Machine-learning estimates for real and hypothetical materials:

With ML-r²SCAN on a learned potential's paths, we obtain for Ge migration by the interstitial mechanism in YGeTe3 (P21/c) (charge: 1, path: the easiest) a migration barrier of 0.45 eV.
Calculations on P(i) migration in BPSi2 (I-42d) (path: the easiest) with ML-r²SCAN on a learned potential's paths yield a migration barrier of 0.85 eV.
With ML-r²SCAN on a learned potential's paths, we obtain for migration of the Pt vacancy in NiPt2 (P-3m1) (path: the easiest) a migration barrier of 1.21 eV.
With ML-r²SCAN on a learned potential's paths, we obtain for migration of the Bi vacancy in Bi16O16SSe7 (Pnnm) (ion charge: 3, path: the easiest) a migration barrier of 1.54 eV.
With ML-HSE06 on a learned potential's paths, we obtain for migration of the Se vacancy in Li2Se3Sn2 (C2/c) (ion charge: -2, path: the easiest) a migration barrier of 0.67 eV.
With ML-r²SCAN+rVV10 on a learned potential's paths, we obtain for migration of the S vacancy in Cu3S2Se (P6_3/mmc) (ion charge: -2, path: the easiest) a migration barrier of 0.89 eV.
Calculations on S migration by the vacancy mechanism in BaS (Fm-3m) (charge: -2, path: the easiest) with ML-r²SCAN+rVV10 on a learned potential's paths yield a migration barrier of 1.53 eV.
Calculations on migration of the S vacancy in NaSSr (P4/nmm) (ion charge: -2, path: the easiest) with ML-r²SCAN+rVV10 on a learned potential's paths yield a migration barrier of 1.77 eV.
With ML-r²SCAN on a learned potential's paths, we obtain for Li migration by the vacancy mechanism in FrLi2As (Pmmn) (charge: 3, path: the easiest) a migration barrier of 0.51 eV.
With ML-r²SCAN on a learned potential's paths, we obtain for S(i) migration in MnS6Ti3 (R3) (path: the easiest) a migration barrier of 0.43 eV.
With ML-HSE06 on a learned potential's paths, we obtain for Ag migration by the interstitial mechanism in AgVAs2Se6 (P1) (charge: 1, path: the easiest) a migration barrier of 0.39 eV.
Calculations on migration of the Al vacancy in AlCMo2 (P6_3/mmc) (path: the easiest) with ML-r²SCAN on a learned potential's paths yield a migration barrier of 0.64 eV.
Calculations on migration of the Al vacancy in Al3Pd (P6_3/mmc) (path: the easiest) with ML-r²SCAN on a learned potential's paths yield a migration barrier of 0.51 eV.
With ML-r²SCAN on a learned potential's paths, we obtain for migration of the F vacancy in iron(IV) fluoride (Pnnm) (path: the easiest) a migration barrier of 0.53 eV.
Calculations on migration of the O vacancy in CuMg2O3 (Immm) (ion charge: -2, path: the easiest) with ML-r²SCAN on a learned potential's paths yield a migration barrier of 1.50 eV.
With ML-r²SCAN+rVV10 on a learned potential's paths, we obtain for Y(i) migration in OSe2Y2 (P4/nmm) (ion charge: 3, path: the easiest) a migration barrier of 1.62 eV.
With ML-HSE06 on a learned potential's paths, we obtain for Ag migration by the vacancy mechanism in Ag2CdSiTe4 (I-42m) (charge: 1, path: the easiest) a migration barrier of 0.61 eV.
With ML-r²SCAN on a learned potential's paths, we obtain for migration of the Nd vacancy in neodymium oxycyanamide (P-3m1) (ion charge: 3, path: the easiest) a migration barrier of 2.78 eV.
Calculations on migration of the O vacancy in MgO6SnTe (P321) (ion charge: -2, path: the easiest) with ML-HSE06 on a learned potential's paths yield a migration barrier of 1.20 eV.
Calculations on migration of the O vacancy in IrO8Pb3 (Immm) (path: the easiest) with ML-r²SCAN on a learned potential's paths yield a migration barrier of 1.05 eV.
Calculations on Ba(i) migration in BaNbO8P2 (C2/m) (ion charge: 2, path: the easiest) with ML-r²SCAN on a learned potential's paths yield a migration barrier of 1.65 eV.
With ML-r²SCAN on a learned potential's paths, we obtain for Co(i) migration in CoNiSiTi (F-43m) (path: the easiest) a migration barrier of 0.46 eV.
With ML-r²SCAN on a learned potential's paths, we obtain for migration of the Cs vacancy in Br4Cs2CuO12 (Pna2_1) (ion charge: 1, path: the easiest) a migration barrier of 0.69 eV.
Calculations on Ca migration by the vacancy mechanism in CaMoO3 (C2/m) (charge: 2, path: the easiest) with ML-r²SCAN+U on a learned potential's paths yield a migration barrier of 1.93 eV.